Formula; Method; Remark; Result
tetragonal LiOH (001) grown on tetragonal BaTiO3 (110); ML-r2SCAN+rVV10 with HSE06 band edges; -; band offset VBM(LiOH) − VBM(BaTiO3) -0.3 eV
rhombohedral RbHoSe2 (0001) grown on orthorhombic LaGaO3 (100); ML-r2SCAN+rVV10 with HSE06 band edges; 4f levels left out; band offset VBM(RbHoSe2) − VBM(LaGaO3) 4.6 eV